Task: estimate the ML-r2SCAN with HSE06's shift result for a-AlZrOxNy (Al:Zr = 72:28, O:N = 59:41) (remark: a learned potential made the glass; this method failed a lab check).
Answer: predicted Tauc gap 3.83 eV

Task: estimate the ML-r2SCAN with HSE06's shift result for a-B0.58Ta0.31La0.11O1.81 (remark: a learned potential made the glass; this method failed a lab check).
Answer: predicted Tauc gap 5.14 eV

Task: estimate the ML-r2SCAN with HSE06's shift result for amorphous Ge45Y43Zr12 oxide (remark: a learned potential made the glass; this method failed a lab check).
Answer: predicted Tauc gap 5.07 eV

Task: estimate the ML-r2SCAN with HSE06's shift result for amorphous Te74Ti26 oxide (remark: a learned potential made the glass; this method failed a lab check).
Answer: predicted Tauc gap 3.54 eV

Q: What does ML-r2SCAN with HSE06's shift give for a-In0.57Si0.26Sn0.17O1.715 (remark: a learned potential made the glass; this method failed a lab check)?
A: The predicted Tauc gap is 2.83 eV.

Q: What does ML-r2SCAN with HSE06's shift give for a-Ge0.18Si0.53Te0.29 (remark: a learned potential made the glass; this method failed a lab check)?
A: The predicted Tauc gap is 0.82 eV.

Task: estimate the ML-r2SCAN with HSE06's shift result for amorphous Si65B29Al6 oxynitride with 43% N (remark: a learned potential made the glass; this method failed a lab check).
Answer: predicted Tauc gap 5.23 eV

Q: What does ML-r2SCAN with HSE06's shift give for a-Ta0.42Ge0.31Se0.27 (remark: a learned potential made the glass; this method failed a lab check)?
A: The predicted Tauc gap is 2.10 eV.

Task: estimate the ML-r2SCAN with HSE06's shift result for a-In0.37Hf0.35Sn0.14Al0.14O1.745 (remark: a learned potential made the glass; this method failed a lab check).
Answer: predicted Tauc gap 3.49 eV

Task: estimate the ML-r2SCAN with HSE06's shift result for amorphous Si78Al12Mo10 oxide (remark: a learned potential made the glass; this method failed a lab check).
Answer: predicted Tauc gap 4.69 eV

Q: What does ML-r2SCAN with HSE06's shift give for amorphous Ta65Si18Ti17 oxide (remark: a learned potential made the glass; this method failed a lab check)?
A: The predicted Tauc gap is 4.53 eV.

Q: What does ML-r2SCAN with HSE06's shift give for amorphous Hf72Sr21Al7 oxide (remark: a learned potential made the glass; this method failed a lab check)?
A: The predicted Tauc gap is 5.56 eV.

Task: estimate the ML-r2SCAN with HSE06's shift result for a-Al0.56Mg0.23Si0.21O1.49 (remark: a learned potential made the glass; this method failed a lab check).
Answer: predicted Tauc gap 5.56 eV

Q: What does ML-r2SCAN with HSE06's shift give for amorphous Si75N25 oxynitride with 18% N (remark: a learned potential made the glass; this method failed a lab check)?
A: The predicted Tauc gap is 5.15 eV.

Task: estimate the ML-r2SCAN with HSE06's shift result for a-AlHfOxNy (Al:Hf = 69:31, O:N = 56:44) (remark: a learned potential made the glass; this method failed a lab check).
Answer: predicted Tauc gap 4.00 eV

Q: What does ML-r2SCAN with HSE06's shift give for a-Ge0.1Te0.68Se0.22 (remark: a learned potential made the glass; this method failed a lab check)?
A: The predicted Tauc gap is 0.68 eV.